Machine-learning estimates, not calculations

Within estimated r2SCAN+rVV10, the KI(110)/TeO2(110) interface is found to have a work of separation W_sep of 0.44 J/m².

Within estimated r2SCAN+rVV10, the SmRh(100)/NbC(100) interface is found to have a work of separation W_sep of 3.24 J/m².

Within estimated r2SCAN+rVV10, Fm-3m AcH2(111) on Pm-3m HfRu(110) is found to have a work of separation W_sep of 2.2 J/m².

the Cr2O3(0001)/TlAgTe(001) interface was studied in estimated r2SCAN+rVV10, where its work of separation W_sep equals 1.15 J/m².

Within estimated r2SCAN+rVV10, the YP(100)/TaN(11-20) (P-62m) interface is found to have a work of separation W_sep of 1.15 J/m².

Within estimated r2SCAN+rVV10, the InN(10-10)/ScF3(100) interface is found to have a work of separation W_sep of 0.98 J/m².

the NiAl(110)/LaAsTe(101) interface was studied in estimated r2SCAN+rVV10 (remark: this method failed a lab check: work of separation), where its work of separation W_sep equals 0.87 J/m².

the CdP2(110)/hexagonal GaN(10-10) interface was studied in estimated r2SCAN+rVV10, where its work of separation W_sep equals 1.09 J/m².

Within estimated r2SCAN+rVV10, the FeAl6(111)/NbSe3(001) interface is found to have a work of separation W_sep of 1.08 J/m².

the Al(111)/Mo(111) interface was studied in estimated r2SCAN+rVV10, where its work of separation W_sep equals 4.28 J/m².

P42/mnm TaO2(100) on Fm-3m Li2O(111) was studied in estimated r2SCAN+rVV10 (remark: this method failed a lab check: work of separation), where its work of separation W_sep equals 0.48 J/m².

Within estimated r2SCAN+rVV10, the cubic ZrO2(110)/NdSF(001) interface is found to have a work of separation W_sep of 0.78 J/m².

Within estimated r2SCAN+rVV10, Pa-3 PdAs2(111) on R-3m GeSb2Te4(0001) (remark: this method failed a lab check: work of separation) is found to have a work of separation W_sep of 0.85 J/m².

Within estimated r2SCAN+rVV10, P63/mmc Lu(10-11) on Fd-3m LaRh2(111) is found to have a work of separation W_sep of 3.1 J/m².

Within estimated r2SCAN+rVV10, the Nb3Al2C(100)/NbIr(100) interface is found to have a work of separation W_sep of 4.65 J/m².

Within estimated r2SCAN+rVV10, the SnO(001)/ZnGeN2(010) interface is found to have a work of separation W_sep of 0.92 J/m².

Within estimated r2SCAN+rVV10, the Dy(0001)/Sr(0001) interface is found to have a work of separation W_sep of 1.32 J/m².

Within estimated r2SCAN+rVV10, the LiZn(100)/BiCuS2(001) interface (remark: this method failed a lab check: work of separation) is found to have a work of separation W_sep of 1.56 J/m².

the Pt(100)/SrS2(112) interface was studied in estimated r2SCAN+rVV10 (remark: this method failed a lab check: work of separation), where its work of separation W_sep equals 2.13 J/m².

the CoB(001)/VNi3(001) interface was studied in estimated r2SCAN+rVV10, where its work of separation W_sep equals 5.15 J/m².

P-3m1 BaMg2As2(0001) on Pm-3m TlCl(100) was studied in estimated r2SCAN+rVV10, where its work of separation W_sep equals 0.41 J/m².

Within estimated r2SCAN+rVV10, C2/m NbSb2(20-1) on Fd-3m LuRh2(100) is found to have a work of separation W_sep of 2.67 J/m².

the ZrSi(001)/Ca2ZnN2(110) interface was studied in estimated r2SCAN+rVV10 (remark: this method failed a lab check: work of separation), where its work of separation W_sep equals 1.77 J/m².

Within estimated r2SCAN+rVV10, the Ni3B(001)/VNi3(112) interface is found to have a work of separation W_sep of 5.27 J/m².